Neural-network predictions for possibly hypothetical materials:

| Formula | Functional | Remark | Work of separation [J m-2] |
|---|---|---|---|
| cubic AlP (100)/hexagonal CaP (10-10) interface | ML-r²SCAN+rVV10 | this method failed a lab check | 1.69 |
| rhombohedral Ba2PCl (0001)/hexagonal K3Sb (0001) interface | ML-r²SCAN+rVV10 | this method failed a lab check | 0.36 |
| trigonal Sc2C (0001)/cubic SnF3 (100) interface | ML-r²SCAN+rVV10 | this method failed a lab check | 4.55 |
| hexagonal Cd (0001)/LaHg (110) [Pm-3m] interface, lattice match 3 | ML-r²SCAN+rVV10 | this method failed a lab check | 1.47 |
| tetragonal Ag2BaGeS4 (100)/cubic BAs (110) interface | ML-r²SCAN+rVV10 | this method failed a lab check | 0.85 |
| P63/mmc Zr(10-11) on Pna21 CdP2(100) | ML-r²SCAN+rVV10 | this method failed a lab check | 2.55 |
| cubic ZnS (110)/monoclinic Ba2TiO4 (001) interface, lattice match 2 | ML-r²SCAN+rVV10 | this method failed a lab check | 0.78 |
| P21/c MoO2(100) on Fm-3m MgS(100) | ML-r²SCAN+rVV10 | this method failed a lab check | 0.93 |